Surrogate-model predictions

- β-Si3N4, C on Si's site next to Zn on Si's site: ML-HSE06 Fermi-level-dependent binding energy at the valence band's top 1.11 eV
- monoclinic HfO2, Ba on Hf's site next to interstitial O: ML-predicted HSE06 binding energy evaluated at the host's own trapped hole's level 0.13 eV
- zinc-blende SiC, Bi occupying one Si site paired with a single N interstitial at nearest-neighbour distance: ML-predicted HSE06 binding energy of the neutral pair 1.11 eV
- monoclinic ZrO2 (P21/c), oxygen interstitial beside a Cu_i interstitial: ML-predicted HSE06 charge-conserving binding energy for Cu_i(+2) + O_i(0) → Cu_i–O_i(+2) 0.22 eV
- InGaZnO4 (P2/m), Fe_i-H_i complex, an ordered alloy: estimated HSE06 binding energy (attraction positive) for Fe_i(0) + H_i(+1) → Fe_i–H_i(+1) 0.35 eV
- HfZrO4 (Pc), Al at a site normally held by Hf with the As-on-Zr substitution as its nearest neighbour, an ordered alloy: estimated HSE06 Fermi-level-dependent binding energy at the conduction band's bottom 0.02 eV
- hexagonal La2O3, nearest-neighbor pair of nitrogen substituting for oxygen and beryllium substituting for lanthanum: surrogate HSE06 binding energy (positive if they attract) (Be_La(-1) + N_O(+4) → Be_La–N_O(+3)) 2.37 eV
- quartz-type GeO2, complex of the Ca-on-Ge substitution and one Li atom in place of a host Ge atom at nearest-neighbour separation: surrogate HSE06 binding energy (positive if they attract) (Fermi level at the conduction band's bottom) -2.6 eV
- tetragonal SrTiO3 (I4/mcm), Si at a site normally held by Ti immediately neighbouring substitutional Fe on the Ti site: ML-HSE06 fixed-charge binding energy (q = -2) -0.02 eV
- θ-Al2O3, As on Al's site next to interstitial F: ML-predicted HSE06 binding energy when E_F lies at mid-gap 1.3 eV
- CuAu-I ordered InGaAs2 (P-4m2), C on As's site next to Li on In's site, an ordered alloy: surrogate HSE06 energy lowering upon pairing, C_As(-1) + Li_In(0) + h⁺ → C_As–Li_In(0) 0.12 eV
- c-Si, Te substituting for Si beside Pd in place of one Si atom: ML-estimated HSE06 binding energy (Fermi level at mid-gap) 1.17 eV
- α-quartz SiO2, C on Si's site next to Zn on Si's site: estimated HSE06 fixed-charge binding energy for C_Si(0) + Zn_Si(0) → C_Si–Zn_Si(0) 1.32 eV
- wurtzite GaN (P63mc), Cl substituting for N as a nearest neighbour of one Ge atom in place of a host Ga atom: ML-predicted HSE06 neutral complex dissociation energy 0.55 eV
- C (Fd-3m), Si_C substitutional defect immediately neighbouring one Cl atom in place of a host C atom: surrogate HSE06 pair binding energy (Cl_C(-2) + Si_C(0) → Cl_C–Si_C(-2)) 0.94 eV
- rock-salt MgO, Ga_O substitutional defect with one Be atom in place of a host Mg atom as its nearest neighbour: surrogate HSE06 energy lowering upon pairing, Be_Mg(0) + Ga_O(+1) → Be_Mg–Ga_O(+1) 2.08 eV
- Ge-I, P substituting for Ge beside N substituting for Ge: estimated HSE06 binding energy in the neutral charge state 1.47 eV
- β-Ga2O3, substitutional P on the Ga sublattice beside substitutional Cd on the Ga sublattice: ML-estimated HSE06 binding energy associated with Cd_Ga(-1) + P_Ga(+2) → Cd_Ga–P_Ga(+1) 1.06 eV
- zinc-blende SiGe (F-43m), nearest-neighbour pair of the Cu_i defect and the Si vacancy, an ordered alloy: surrogate HSE06 binding energy (positive if they attract) (Fermi level at the valence band's top) 0.86 eV
- wurtzite AlN, Fe atom occupying an Al site paired with interstitial Fe: ML-predicted HSE06 complex binding energy for total charge -1 0.75 eV
- zinc-blende InP, complex of a carbon atom occupying a phosphorus site and a calcium atom occupying an indium site: estimated HSE06 association energy for C_P(-1) + Ca_In(-1) → C_P–Ca_In(-2) -0.31 eV
- bulk hexagonal BN, Si at a site normally held by B paired with one Ti atom in place of a host B atom at nearest-neighbour distance: surrogate HSE06 binding energy (positive if they attract) (Fermi level at mid-gap) 0.37 eV
- HfSiO4 (I41/amd), nearest-neighbor pair of substitutional Si on the O sublattice and S in place of one O atom: estimated HSE06 complex binding energy, S_O(0) + Si_O(-2) → S_O–Si_O(-2) 0.73 eV
- zinc-blende GaAs (F-43m), Sr_Ga-V_Ga complex: surrogate HSE06 binding energy of the -3 complex 0.22 eV